{"formula": "Sc2GaCu2SbS8", "sg": "P3", "case": "at 300 K", "xc": "ML-r2SCAN", "isotopically pure lattice thermal conductivity [W/m-K]": 2.21}
{"formula": "ZrSiO4(100) on an Ag2O(100) substrate", "xc": "ML-r2SCAN+rVV10", "remark": "this method failed a lab check", "ideal work of separation [J/m^2]": 1.34}
{"formula": "K8CaSc6GeS16", "sg": "P2/m", "xc": "ML-HSE06", "predicted band-gap energy [eV]": 1.46}
{"formula": "MgFeNi3Sb4Ru", "sg": "Pbam", "xc": "ML-r2SCAN", "resistivity ρ at 300 K [μΩ-cm]": 52}